Estimates, from a fitted model

# ML-estimated linear thermal expansion coefficient [10⁻⁶/K]; ML-estimated bulk modulus K [gigapascals]; ML-estimated Debye θ [K]; ML-estimated volume per atom [Å³/atom]; ML-estimated melting point [kelvin]
HgGa2Te4 (I-4) is 9.8, 32.4, 180, 31.0, 1000
Cu2CrTaO6 (No. 194) is 7.4, 162, 460, 10.51, 1777
F6LiRbTi is 21.6, 28.7, 320, 14.40, 814
Hf3AlC2 is 7.6, 170, 450, 15.14, 2801
RbBrF2 is 43.8, 16.8, 170, 21.8, 499
NaNiS is 25.4, 47.8, 300, 17.90, 1125
Mn0.85Zn0.15F2 is 12.0, 91, 400, 12.79, 1252
LiClO3 (No. 198) is 43.9, 28.5, 360, 12.68, 501
PrMnSb is 15.5, 61, 240, 24.4, 1664
Co0.94Zn0.06O is 12.6, 176, 500, 9.73, 1777
Ga0.58V3.42 is 9.0, 164, 450, 13.86, 1696
CdAgSb (No. 120) is 21.9, 60, 170, 23.0, 822
Pr3Al2As3O15 is 8.1, 128, 480, 12.46, 1615
Si3B4O12 (I-43d) is 9.2, 70, 650, 12.03, 1116
Tb2B4C is 7.5, 155, 500, 11.78, 2496
Zn0.8Nb0.2 is 14.0, 113, 350, 15.21, 1271
Rb6Ti6RePd3O20 is 13.6, 64, 310, 15.66, 1377
Na0.94Ti0.78Ni0.22O2 (No. 166) is 14.3, 131, 580, 10.76, 1542
C0.16N0.84Ti is 9.1, 293, 890, 9.74, 3119
CsYbNdAgSe4 is 15.2, 42.3, 180, 28.5, 1433
Mg3Si3Rh2O12 is 6.7, 165, 650, 10.06, 1865
H6N is 36.1, 4.92, 290, 9.01, 143
Ti0.35Ce0.65O2 is 9.9, 195, 480, 12.35, 2359
Zr1.7Hf0.3Al20.2 is 16.8, 86, 450, 17.23, 1168